Surrogate-model predictions

We ran ML-predicted r2SCAN+rVV10 on Pnma Ca2Sn(001) deposited on R-3m NaLuS2(10-14) and found that its work of separation is 0.9 J/m².